Estimates, from a fitted model

# ML-estimated highest phonon frequency [wavenumbers]; ML-estimated bulk modulus [GPa]
Fm-3m Ge0.384In0.2Sn0.016Pb0.4Se: 180 42.2
TbP2ErO8: 1100 144
F6PtTl2: 570 26.7
Bi3SnBr: 120 30.4
Nd0.9Gd0.1Cl3O12: 1200 35.2
CoAl2Se4: 400 43.0
Rb2Pt0.05Pd0.95C2: 1900 31.7
Na4Co2Sb2O9: 720 100
TaF2: 460 110
Cu2Hg3Br2O4: 650 48.5
ZnAlCl5·2H2O: 2300 15.8
Li4TiO4 (lithium orthotitanate) (Cmcm): 770 79
LiMn2O6I: 800 63
Tb4GeBi2O10: 740 117
K2MnI6: 190 13.1
Cs2AuBi7: 130 30.0
SrGa2Se4 (strontium selenogallate): 290 34.5
SiIrO4: 970 234
TbTmS3: 330 81
Cr(HO)2: 3300 57
Mg9Ta6Zn3WO30: 870 160
Pr3P3WO14: 1100 111
Hf2Ga6Co3Ge2O20: 820 162
I41/acd CsN: 1300 14.2
Ti6CoC3Cl7: 710 53
LuAl12: 340 79
C0.7N0.3: 2200 25.1
AgBrF6: 600 17.0
InSeF: 350 45.3
Sr3Nd4W3O18: 840 119
SrGd2NiO5: 750 135
Rb2As3: 280 16.4